amorphous Al70Y20Ca10 oxynitride with 17% N by ML-r2SCAN with HSE06's shift (remark: a learned potential made the glass; this method failed a lab check) => estimated Tauc gap 4.70 eV
Ti–Mg–O glass (22.5 at.% Ti, 16.3 at.% Mg and 61.2 at.% O) by ML-r2SCAN with HSE06's shift (remark: a learned potential made the glass; this method failed a lab check) => estimated Tauc gap 4.26 eV